ML estimates (not calculations)

TiTa3C (Amm2), C migration by the interstitial mechanism, path: the easiest by ML-r²SCAN on a learned potential's paths -> migration barrier 1.71 eV
Mo2S3/AlAs (110) contact by ML-r2SCAN meta-GGA -> interface energy 0.60 J/m²
amorphous Nb46Ta32Pd18Ge4 oxide by ML-r²SCAN+rVV10 (remark: a learned potential made the glass) -> Young's modulus 74 GPa
SrLi2Cu4As4 (P-3m1) by ML-r2SCAN meta-GGA -> plasma energy in r2SCAN 4.19 eV
RbThSe2F (P21/m), Rb migration by the vacancy mechanism, charge: 1, path: the easiest by ML-r²SCAN+rVV10 on a learned potential's paths -> migration barrier 0.78 eV
GaN channel with an a-Hf0.8Al0.2O1.38N0.35 dielectric by ML-r²SCAN with hybrid band edges (remark: a learned potential made the glass; this method failed a lab check) -> electron barrier 1.45 eV
cubic Zr3N4 (#220) by ML-HSE06 hybrid DFT -> electronic permittivity 10.2
Ge channel with an a-Al0.9Ho0.1O0.91N0.39 dielectric by ML-r²SCAN with hybrid band edges (remark: a learned potential made the glass; this method failed a lab check; 4f levels left out) -> electron barrier 2.29 eV